Estimates from a network trained on simulations for materials that may not exist (not first-principles results):

crystal  symmetry  method  transverse sound speed [km/s]
Ba2BiAl2  C2/m  ML-r²SCAN  1.84
Sc3Ru2Ge4  Pm-3  ML-r²SCAN  3.04
ordered HfGa1.5Al0.5  C2/m  ML-r²SCAN  2.79
Y4ScIr12  Im-3m  ML-r²SCAN  2.34
Pd4VMo  P-3m1  ML-r²SCAN  2.46
ordered ScTe0.2Se0.8  C2/m  ML-r2SCAN+rVV10  2.76
Sn8AsP3B4  R-3m  ML-r²SCAN  3.04
LiThTl2  Fm-3m  ML-r²SCAN  1.49
Mg8In2Ga  C2/m  ML-r²SCAN  2.37
Ag2ZnGaS4  I-4  ML-r²SCAN  1.84
Y2AgNiO5  Pna21  ML-r2SCAN+U  2.91
TiRuSi  Ima2  ML-r²SCAN  4.02
Ca3Bi9Pb2S19  P21/m  ML-r2SCAN+rVV10  1.85
Sr2Co(SeO3)3  P-1  ML-r2SCAN+U  2.32
Rb2TiTeO6  R3  ML-r2SCAN+rVV10  2.55
GeAl2O5  Pnma  ML-r2SCAN+U  4.65
AgZr2PuO8  Cmmm  ML-r²SCAN  2.90
AgBi2IrO8  Cmmm  ML-r²SCAN  2.36
Mo6Zn5Cu  Cmmm  ML-r²SCAN  2.82
Ba3Ni2P3  Cmcm  ML-r²SCAN  2.40
MnRh2Se4  C2/m  ML-r²SCAN  2.27
CdSnAsSb  R3m  ML-r2SCAN+rVV10  1.84
La2UTe4  C2/m  ML-r2SCAN+rVV10  1.76
Ca3Y2Ge2  C2/m  ML-r²SCAN  2.74
Pt6Sb2N  P-62m  ML-r²SCAN  1.131
Ti2Pd2AuMg  I-42d  ML-r²SCAN  2.17
TiFeCoSi  F-43m  ML-r²SCAN  4.30
SrCa5AgSb  Imm2  ML-r²SCAN  2.08
Ga3Ta2Rh  P4/mmm  ML-r²SCAN  2.33
RaThP2  R-3m  ML-r²SCAN  2.40
Ba2AsF7  P21/c  ML-r2SCAN+rVV10  1.95
KUMnGa2O8  P-6c2  ML-r2SCAN+U  2.77